Li24CoNb7O28 [P1], vacancy-mediated lithium self-diffusion, ion charge: 2, path: the easiest | ML-r2SCAN on a learned potential's paths | barrier height for migration: 0.8 eV